Estimated by a model fitted to DFT

- CoSb3 (110) covered by Pt5Se4 (001): ML-predicted r²SCAN+rVV10 (remark: this method failed a lab check: work of separation) work of separation W_sep 1.49 J/m2